ML-r2SCAN gives Nb3Te4 on Si(110) an interface energy per unit area of 0.90 J/m2.